Machine-learning estimates, not calculations

Si2N2O in Cmc21, C migration by the interstitial mechanism, orthorhombic, charge -2; ML-estimated r²SCAN; migration barrier 2.12 eV
β-gallium sesquioxide, migration of the Pd interstitial, 2+ charge state; ML-predicted r²SCAN; migration barrier 0.78 eV
SiO2 in P3221, Ga migration by the interstitial mechanism, α-quartz, charge +3; ML-estimated HSE; migration barrier 0.2 eV
zinc-blende ZnS, Ge–vacancy pair moving on the Zn sublattice, neutral charge state; surrogate HSE; migration barrier 1.85 eV
fluorite-type calcium difluoride, migration of the Ge interstitial, neutral charge state; estimated r²SCAN; migration barrier 0.73 eV
rhombohedral yttrium oxide fluoride, migration of the Be interstitial, 2+ charge state; ML-r²SCAN; migration barrier 0.98 eV
monoclinic zirconium(IV) oxide, Mo–vacancy pair moving on the Zr sublattice, 2- charge state; estimated HSE; migration barrier 3.15 eV
3C-carborundum, N–vacancy pair moving on the C sublattice, neutral charge state; ML-predicted r²SCAN; migration barrier 3.85 eV